Approximate values from a learned model for known or invented materials (not calculations):

[ML-r2SCAN+rVV10 with HSE06 band edges] R-3m SnSb2Te4(0001) on R-3m CuGaO2(01-12): ΔE_v (SnSb2Te4 relative to CuGaO2) = 0.94 eV
[ML-r2SCAN+rVV10 with HSE06 band edges] rhombohedral GaF3(01-12)/hexagonal WSe2(0001) stack: ΔE_v (GaF3 relative to WSe2) = -6.80 eV
[ML-r2SCAN+rVV10 with HSE06 band edges] tetragonal HgCdTe2(001) [zincblende (100)]/tetragonal PtS(100) stack: ΔE_v (HgCdTe2 relative to PtS) = 0.01 eV
[ML-r2SCAN+rVV10 with HSE06 band edges] cubic CdTe(110)/rhombohedral MnTiO3(01-12) stack: ΔE_v (CdTe relative to MnTiO3) = 0.91 eV
[ML-r2SCAN+rVV10 with HSE06 band edges] P-4m2 CdZnTe2(100) [zincblende (110)] on P4mm BaTiO3(110), fit 2: ΔE_v (CdZnTe2 relative to BaTiO3) = 2.54 eV
[ML-r2SCAN+rVV10 with HSE06 band edges] trigonal ZrS2(0001)/cubic Rb2TeCl6(100) stack, coincidence cell 2: ΔE_v (ZrS2 relative to Rb2TeCl6) = -0.82 eV
[ML-r2SCAN+rVV10 with HSE06 band edges] rhombohedral RbNdO2(0001)/hexagonal ZnO(10-10) stack (remark: 4f levels left out): ΔE_v (RbNdO2 relative to ZnO) = 1.97 eV
[ML-r2SCAN+rVV10 with HSE06 band edges] cubic OsSi(110)/tetragonal CuInSe2(110) stack: ΔE_v (OsSi relative to CuInSe2) = 0.81 eV
[ML-r2SCAN+rVV10 with HSE06 band edges] tetragonal ScVO4(100)/monoclinic ScAl3N4(010) [wurtzite (11-20)] stack: ΔE_v (ScVO4 relative to ScAl3N4) = -1.72 eV
[ML-r2SCAN+rVV10 with HSE06 band edges] P-3m1 La2O3(0001) on P-3m1 AgScSe2(10-10): ΔE_v (La2O3 relative to AgScSe2) = -2.22 eV
[ML-r2SCAN+rVV10 with HSE06 band edges] hexagonal MoSe2(0001)/orthorhombic YAlO3(110) stack: ΔE_v (MoSe2 relative to YAlO3) = 2.25 eV
[ML-r2SCAN+rVV10 with HSE06 band edges] cubic NaCl(110)/orthorhombic ZrGeTe4(010) stack: ΔE_v (NaCl relative to ZrGeTe4) = -3.04 eV
[ML-r2SCAN+rVV10 with HSE06 band edges] P3121 BeF2(10-10) on P4mm PbTiO3(100): ΔE_v (BeF2 relative to PbTiO3) = -4.30 eV
[ML-r2SCAN+rVV10 with HSE06 band edges] cubic ScPtSb(100)/SiC(100) [F-43m] stack: ΔE_v (ScPtSb relative to SiC) = 2.05 eV
[ML-r2SCAN+rVV10 with HSE06 band edges] P42/mnm GeO2(110) on Cmcm CaSO4(100): ΔE_v (GeO2 relative to CaSO4) = 0.31 eV
[ML-r2SCAN+rVV10 with HSE06 band edges] rhombohedral CdCl2(0001)/rhombohedral RbHoSe2(10-11) stack, coincidence cell 3 (remark: 4f levels left out): ΔE_v (CdCl2 relative to RbHoSe2) = -3.87 eV